crystal & symmetry & method & remark & result \\
\hline
Sr2LaZnBi4 & I-4m2 & ML-r²SCAN+rVV10 & - & estimated band gap 0.0 eV \\
CsYGeTe2S17 & P-1 & ML-HSE & - & electronic permittivity 5.1 \\
TlSr2Se2I & #2 & ML-r²SCAN & - & electron effective mass 0.6 m_e \\
W3ZnScCsO12 & #12 & ML-r²SCAN & - & formation energy -2.5 eV/atom \\
glassy S41Ag33Se18Ta8 & - & ML-r²SCAN with HSE06's shift & a learned potential made the glass; this method failed a lab check & estimated Tauc gap 1.4 eV \\
MgCoAl3 & Pnma & ML-r²SCAN & - & shear modulus 53 GPa \\
amorphous Si57B33Zn10 oxide & - & ML-r²SCAN & a learned potential made the glass & static dielectric constant 4.2 \\
Zr3HfCa8O16 & #107 & ML-r²SCAN & without LO-TO splitting & highest zone-center phonon 734 cm-1 \\